## K3AgSn3Se8 (space group P4/nbm), interstitial N
an ML model of the study of a defect (r2SCAN+rVV10, against HSE06's band edges, with one trapped carrier's self-interaction removed) results
remark: further charges may be stable
defect's formation energy in mid-gap, under the growth that favours it: 3.74 eV

## CsNdTe2 (space group P6_3/mmc, No. 194), point defect V_{Cs}, in the growth that favours it most
ML-r2SCAN+rVV10 with HSE06 band edges results
remark: further charges may be stable
formation energy with Fermi level in mid gap: 0.25 eV

## CdZn3Se4 (space group Pmn21), Cd on Zn's site, in the growth that favours it most
ML-r2SCAN+rVV10 with HSE06 band edges results
remark: further charges may be stable
formation energy with Fermi level in mid gap: 0.06 eV

## BP (boron monophosphide) (space group P6_3mc, No. 186), point defect Au_{i}, in the growth that favours it most
ML-r2SCAN with HSE06 band edges results
remark: further charges may be stable
formation energy with Fermi level in mid gap: 7.41 eV

## MgSnAsP (space group I2_12_12_1, No. 24), point defect Ga_{Sn}
an ML model of the study of a defect (r2SCAN+rVV10, against HSE06's band edges) results
remark: further charges may be stable
defect's formation energy in mid-gap, under the growth that favours it: 0.69 eV

## HfSnO4 (space group Cmmm, No. 65), point defect Mg_{i}
an ML model of the study of a defect (r2SCAN, against HSE06's band edges, with one trapped carrier's self-interaction removed) results
remark: further charges may be stable
defect's formation energy in mid-gap, under the growth that favours it: 0.19 eV

## Ca5Sn2P6 (space group Pbam, No. 55), point defect P_{Sn}, in the growth that favours it most
ML-r2SCAN+rVV10 with HSE06 band edges results
remark: further charges may be stable
formation energy with Fermi level in mid gap: 1.08 eV

## CaWO4 (space group I41/a), N on O's site, in the growth that favours it most
ML-r2SCAN with HSE06 band edges results
remark: further charges may be stable
formation energy with Fermi level in mid gap: 2.10 eV

## BaZnPtTe3 (space group Pmn2_1, No. 31), point defect F_{i}
an ML model of the study of a defect (r2SCAN+rVV10, against HSE06's band edges) results
remark: further charges may be stable
defect's formation energy in mid-gap, under the growth that favours it: 1.00 eV

## Mg2Sn3O8 (space group C2/m, No. 12), point defect Cr_{Sn}
an ML model of the study of a defect (r2SCAN, against HSE06's band edges, with one trapped carrier's self-interaction removed) results
remark: further charges may be stable
defect's formation energy in mid-gap, under the growth that favours it: 0.68 eV

## Mg3Sb2 (space group P-3m1), Te on Sb's site, in the growth that favours it most
ML-r2SCAN+rVV10 with HSE06 band edges results
remark: further charges may be stable
formation energy with Fermi level in mid gap: 0.14 eV

## Mg2Ge2AsP3 (space group C2, No. 5), point defect As_{P}, in the growth that favours it most
ML-r2SCAN with HSE06 band edges results
remark: further charges may be stable
formation energy with Fermi level in mid gap: 0.06 eV

## ZrTe2O8 (space group P213), F on O's site
an ML model of the study of a defect (r2SCAN, against HSE06's band edges) results
remark: further charges may be stable
defect's formation energy in mid-gap, under the growth that favours it: 0.13 eV

## Ni2Ge3O8 (space group C2/m, No. 12), point defect Ni_{Ge}, in the growth that favours it most
ML-r2SCAN with HSE06 band edges results
remark: further charges may be stable
formation energy with Fermi level in mid gap: 1.03 eV

## HfNbN2O9 (space group P-1), F on O's site
an ML model of the study of a defect (r2SCAN+rVV10, against HSE06's band edges) results
remark: further charges may be stable
defect's formation energy in mid-gap, under the growth that favours it: 1.39 eV